Values estimated by a neural network for possibly hypothetical materials:

* orthorhombic Bi₂TeO₆(110) covered by β′-TaRu(101), fit 2: ML-r2SCAN+rVV10 (remark: this method failed a lab check) work of separation W_sep 4.11 J m⁻²
* CaFe₄MnO₈ (R3m): ML-r²SCAN predicted electronic band gap 0.38 eV
* Ag₅Al₇Y (Imm2): ML-r2SCAN, quasi-harmonic to first order mean linear thermal expansion coefficient at 300 K from r2SCAN 15.4 10⁻⁶/K
* rhombohedral Pt₃Te₄(0001) covered by α-W(110): ML-r2SCAN+rVV10 (remark: this method failed a lab check) work of separation W_sep 2.17 J m⁻²
* CdSe (P63/mmc), temperature: 300: ML-r2SCAN+rVV10 r2SCAN-BTE orientationally averaged lattice thermal conductivity at 300 K in the isotopically pure limit 1.41 W/(m·K)
* Ti₃SiC₂/BAs(001) contact: ML-r2SCAN with HSE06 band edges (remark: this method failed a lab check) Schottky barrier Φn 1.05 eV
* a-Si₃₃.₂Al₄.₃Ge₂O₂₇.₈N₃₂.₇: ML-r2SCAN with HSE06's shift (remark: a learned potential made the glass; this method failed a lab check) predicted band gap energy by the Tauc method 4.78 eV
* CrGaO₃ (Pnma), O diffusion via vacancies, ion charge: -2, path: the easiest: ML-r2SCAN on a learned potential's paths migration barrier Em 0.88 eV
* Ag₇Hg₈Mg₈NaSe₃₂Tl₈ (P2₁/c): ML-r2SCAN+rVV10 effective mass of a hole (m*h) 1.19 m₀
* AgIr₂NiY (P4/nmm): ML-r²SCAN K0 171 GPa
* Ba7CaTi8O24 (I4mm), neutral O vacancy, O-rich: ML-r²SCAN ΔEf 5.11 eV
* AuGa₅Ti (P4/mmm): ML-r²SCAN plasma energy ħω_p 5.25 eV